Estimates, from a fitted model

For each compound: ML-estimated high-frequency relative permittivity; ML-estimated highest zone-center phonon frequency [meV]
Mg2Bi2SeMoO9 is 4.05 110
Cs0.95Rb0.05Br [Pm-3m] is 2.75 10
CaAg2GeS4 is 6.1 50
NdBrO4 is 3.50 97
Mn2SO is 5.8 54
NaSmO2 is 3.49 57
Fe1.95Ru0.05O3 [R-3c] is 7.0 79
ordered BaCaTm6O11 [R-3m] is 3.77 83